OsBGeAs3 in Pm was studied in ML-r²SCAN+rVV10, where its shear modulus of elasticity equals 116 GPa.
barium ruthenium oxide (Ba2RuO6) in Cm was studied in ML-r2SCAN, where its K0 equals 54 GPa.
gallium protactinium nitride (GaPa3N6) in Cmc2_1 was studied in ML-r2SCAN, where its static dielectric constant ε0 equals 34.6.
Within an ML model of a learned potential, a-Te37As23Ge17Al15S8 is found to have a density of 4.71 g/cm³.
a ScRe2 contact on Si(100), with Sc segregation was studied in ML-r²SCAN with HSE06 band edges (remark: this method failed a lab check), where its electron barrier height equals 0.25 eV.
Within ML-r²SCAN with HSE06 band edges, the Li_{Be} defect in BeSiN2 (beryllium silicon nitride) in Pna2_1 (in the growth that favours it most) (remark: further charges may be stable) is found to have a defect formation energy E^f for a mid-gap Fermi level of 0.59 eV.
Within ML-r²SCAN with HSE06's shift, amorphous Si81Mg14P5 oxide (remark: a learned potential made the glass; this method failed a lab check) is found to have a predicted Tauc band gap of 7.02 eV.
Within ML-HSE06, GaSn10O2N8H8 in P-1 is found to have a high-frequency dielectric constant of 6.13.
Fm-3m K2SiF6(111) on Immm CsO(010) was studied in ML-r²SCAN+rVV10 (remark: this method failed a lab check), where its work of separation per unit area equals 0.34 J/m^2.
bilayer In2Se3 was studied in ML-r²SCAN+rVV10 (remark: this method failed a lab check), where its separation energy per unit area equals 0.297 J/m^2.
Within ML-r²SCAN+U+rVV10, Ge10H14MnO12 in C2/c is found to have a hole effective mass mp* of 13.6 m_e.
A (111)-oriented surface of face-centered cubic platinum was studied in ML-r2SCAN, where its r2SCAN-calculated adsorption energy E_ads for OH equals 0.61 eV.
barium europium fluoride (BaEuF5) in C2/c was studied in ML-r2SCAN, where its hole effective mass mp* equals 20.2 m_e.
Within ML-r²SCAN+rVV10, amorphous Te24Se76 (remark: a learned potential made the glass) is found to have a formation energy per atom (E_form) of 0.10 eV atom⁻¹.
the Mo-terminated SrMoO3(001)–Rh(001) interface was studied in ML-r²SCAN+rVV10 (remark: this method failed a lab check), where its interface separation energy equals 2.93 J/m^2.
Within an ML model of the study of adsorption in HSE06+D4 (starting from r²SCAN's structures), the (110) surface of SrCaSn in F-43m is found to have a ΔE_ads of H (HSE06-D4) of -0.19 eV.
CoGe2(201) on top of BaMg2As2(0001) was studied in ML-r²SCAN+rVV10 (remark: this method failed a lab check), where its work of separation per unit area equals 1.20 J/m^2.
A (001)-oriented surface of bismuth indium gallium oxide (BiIn28Ga3O48) in P-1 was studied in ML-r2SCAN, where its γ_surf equals 1.02 J/m^2.
BiInO3 (bismuth indate) in Pcca was studied in ML-r²SCAN, quasi-harmonic to first order, where its r²SCAN orientation-averaged coefficient of linear thermal expansion at room temperature equals 5.0 ppm/K.
a-Se81Sb12Ge7 was studied in an ML model of a learned potential, where its density equals 4.45 g/cm³.
amorphous Si63Ba16Ni12Sn9 oxynitride with 51% N was studied in ML-r²SCAN with HSE06's shift (remark: a learned potential made the glass; this method failed a lab check), where its predicted Tauc band gap equals 3.64 eV.
the Sr0.5Pb0.5HfO3/Sr0.5Ca0.5ZrO3 heterojunction on a (001) BiSc0.5In0.5O3 substrate was studied in an ML model of a dielectric-dependent hybrid with spin–orbit coupling (remark: this method failed a lab check), where its CBO (Sr0.5Ca0.5ZrO3 relative to Sr0.5Pb0.5HfO3) equals 0.48 eV.
Within ML-r²SCAN+rVV10 with HSE06 band edges, Cmcm CaSO4(100) on P-3m1 La2O2S(0001), fit 2 is found to have a VBO (CaSO4 relative to La2O2S) of -2.50 eV.
Within ML-r²SCAN+rVV10, the Ta3N5(110)–Pd(111) interface (remark: this method failed a lab check) is found to have an interface separation energy of 2.02 J/m^2.
Within ML-r²SCAN with HSE06 band edges, the Pt_{Cu} defect in potassium copper platinum sulfide (KCuPtS3) in C2/m (in the growth that favours it most) (remark: further charges may be stable) is found to have a defect formation energy E^f for a mid-gap Fermi level of 1.04 eV.
Within ML-r2SCAN, a (01-11)-oriented surface of KZr2ON2 in P3m1 is found to have a work function Φ of 2.09 eV.
Within ML-r²SCANh, Tl2MoO4 (thallium(I) molybdate) in Cc is found to have a static dielectric constant ε0 of 19.1.
Sc4CoGa in C2/c was studied in ML-r2SCAN, where its shear modulus of elasticity equals 26.1 GPa.
A (10-2)-oriented surface of C11H12AgBrN2 in P-1 was studied in ML-r²SCAN+rVV10, where its ionization energy equals 5.49 eV.
Within ML-r2SCAN, a BaGe6 contact on SiGe(100) is found to have an energy per unit interface area of 0.24 J/m^2.
ordered Sn0.8Ge0.2S in I4 was studied in ML-r²SCAN+rVV10, where its predicted E_gap equals 0.50 eV.
Gd2ZnSnO6 in P21/c was studied in ML-r²SCAN, with HSE06's ε∞, where its static dielectric constant ε0 equals 20.2.